Estimated by a model fitted to DFT

{"formula": "Cmcm Nb2B3(010) on P-62m SrAs(10-10)", "xc": "estimated r2SCAN+rVV10", "remark": "this method failed a lab check: work of separation", "work of separation [J/m²]": 1.96}
{"formula": "Fm-3m Pb (110)/R-3m As (0001) interface", "xc": "estimated r2SCAN+rVV10", "work of separation [J/m²]": 0.53}
{"formula": "Pm-3m PrHg (110)/F-43m AlSb (110) interface", "xc": "estimated r2SCAN+rVV10", "remark": "this method failed a lab check: work of separation", "work of separation [J/m²]": 1.44}
{"formula": "I4/mcm Ta2B (101)/Ibam V6Si5 (110) interface", "xc": "estimated r2SCAN+rVV10", "work of separation [J/m²]": 4.78}